Neural-network predictions for known or invented materials (not simulated directly)

We ran ML-DFT-r2SCAN on MnAl5 [P-62m] and found that its largest intraband plasma frequency is 4.4 eV.

We ran ML-DFT-r2SCAN on Cs4Ga4Ge3SeS13 [P-1] and found that its m_e* (DOS) is 1.3 mₑ.

We ran ML-r²SCAN+rVV10 with HSE06 band edges on Fm-3m Co2FeGa(100) on Fm-3m MgO(100) (remark: this method failed a lab check) and found that its p-type barrier height is 4.0 eV.

We ran ML-r²SCAN+SOC on C11H14ClN3O2Se [P-1] and found that its valence-band spin splitting is 0.0 meV.

We ran ML-DFT-r2SCAN on Ca3In6MoO15 [Cmmm] and found that its total magnetic moment per atom is 0.00 μB per atom.

When Al6Co5Pd [Immm] is calculated with ML-DFT-r2SCAN, the cohesive energy is 4.6 eV per atom.

We ran ML-r²SCAN+rVV10 on Al2Pt3 [I4/mmm] and found that its total magnetic moment per atom is 0.00 μB per atom.

We ran ML-DFT-r2SCAN on Sr2Mg3ZnSn4 [P-4m2] and found that its imaginary part of the interband dielectric function at 5 eV is 4.6.